Surrogate-model predictions

With ML-estimated HSE06, we obtain for the Sn-on-B substitution with the H_i defect as its nearest neighbour in cubic BN (remark: shallow levels aren't counted) a transition level above valence band (+2/0) of 2.75 eV.
Calculations on a complex of S at a site normally held by O and W on the In sublattice at nearest-neighbour separation in bixbyite In2O3 with estimated HSE06 yield a stabilization energy of the pair in S_O(+4) + W_In(+3) → S_O–W_In(+7) of -3.09 eV.
With ML-predicted HSE06, we obtain for one Ni atom in place of a host Al atom paired with an interstitial Li atom at nearest-neighbour distance in wurtzite AlN [P63mc] a binding energy of the -2 complex of 1.81 eV.
Calculations on zinc on the carbon site beside scandium replacing a silicon atom in 4H-SiC with ML-HSE06 yield an energy gain upon Sc_Si(-1) + Zn_C(-1) → Sc_Si–Zn_C(-2) of -0.11 eV.